A gallium vacancy (V<sub>Ga</sub>) in Ga<sub>2</sub>Sn<sub>2</sub>O<sub>7</sub> in Fd-3m (defect formation energy minimized over growth conditions) was studied in ML-r²SCAN with HSE06 band edges (remark: further charges may be stable), where its energy of defect formation with the Fermi level at the gap centre equals 4.56 eV. Within ML-r2SCAN, the K<sub>4</sub>ZnSeO<sub>2</sub>(010) surface in P-1 is found to have an ionization energy of 2.62 eV. bilayer HgCl<sub>2</sub> was studied in ML-r²SCAN+rVV10 (remark: this method failed a lab check), where its work of separation equals 0.275 J m-2. Within ML-r2SCAN, Ti3Pd5 on GaN(10-10) is found to have an interface energy E<sub>int</sub> of 0.45 J m-2.